Ni₂Ge/InAlP₂(001) Schottky junction by ML-r2SCAN -> areal energy density of the interface 0.9 J m-2
Pd(100) (Fm3̄m) contact on CaTiSiO₅(100) (P2₁/c) by ML-r²SCAN+rVV10 with HSE06 band edges (remark: this method failed a lab check) -> electron injection barrier 0.9 eV
I-43d Cu15Si4(110) on P21/c HfO2(10-1), fit 2 by ML-r²SCAN+rVV10 with HSE06 band edges (remark: this method failed a lab check) -> electron injection barrier 2.0 eV
Ba₃V₂Se₃S₄ (P6₃) by ML-r²SCAN+rVV10 -> m_e* 4 mₑ
TlAuBrI2 (P1) by ML-r²SCAN+rVV10 -> m_h 0.6 mₑ
HgSiPS (R3m), antisite Hg on the Si sublattice (Hg(Si)) by ML-r²SCAN+rVV10 with HSE06 band edges (remark: further charges may be stable) -> (0/−1) CTL above the VBM 0.4 eV
SrMg3SnN4 (Cm) by ML-r2SCAN -> B_0 112 GPa
glassy Se₈₉Ta₁₁ by ML-r²SCAN+D3 (remark: a learned potential made the glass) -> per-atom formation energy -0.1 eV atom⁻¹
In0.125Al0.4375Ga0.4375N/GaN on AlN(0001) by ML-HSE06 + spin-orbit coupling (remark: this method failed a lab check) -> band offset CBM(GaN) − CBM(In₀.₁₂₅Al₀.₄₃₇₅Ga₀.₄₃₇₅N) 0.0 eV
bilayer GeSb2Te4 by ML-r²SCAN+rVV10 (remark: this method failed a lab check) -> work of adhesion 0.33 J m-2
Mg₇ZnPd₃Pt₂ (R3̄m) by ML-r2SCAN -> formation enthalpy -0.6 eV atom⁻¹
BaRuPoO6 (P312) by an ML model of an optimally tuned hybrid with spin-orbit coupling -> estimated energy gap 1.5 eV
Ga₇Te₁₀ (R32), S-on-Te substitution (S(Te)) by an ML model of the study of a defect (r²SCAN+rVV10, against HSE06's band edges) (remark: further charges may be stable) -> mid-gap defect formation energy in the most favourable chemical-potential limit 0.2 eV
Si₅Mn₄N₄ (I4/m) by ML-r2SCAN -> B_0 139 GPa
Gd₂CuRuO₆ (P1̄) by ML-r²SCAN+U -> formation enthalpy -2.4 eV atom⁻¹
B₁₃Al₂Te₅(001) (I4/m) by ML-RPBE -> H adsorption energy (RPBE) 0.0 eV
K₂Bi₂(TeO₃)₃F₂ (Cm), V(F) migration, ion charge: -1, path: the easiest by ML-HSE06 on a learned potential's paths -> migration barrier 0.5 eV
Ru₃Al₄Sb₃(111) (Im3̄m) by ML-r2SCAN -> surface formation energy 0.9 J m-2
V₄P₃N(101̄2) (P6₃/mmc) by ML-r2SCAN -> workfunction 4.3 eV
LiGa₃AlSbO₆ (C2) by ML-HSE06 -> estimated energy gap 1.2 eV
amorphous Al₂O₃ with a MnTl overlayer by ML-r2SCAN (remark: a learned potential made the glass; this method failed a lab check) -> effective work function (EWF) 4.0 eV
Ag₃V₂Cl₈ (C2/m) by ML-HSE06 -> estimated energy gap 0.0 eV
Ni₃CdZn₂Al₁₂ (I4₁/amd) by ML-r2SCAN -> B_0 102 GPa
MnZrO4 (P21/c), (20-1) surface, from the bulk band edges by ML-HSE06 -> VBM depth below vacuum 8.4 eV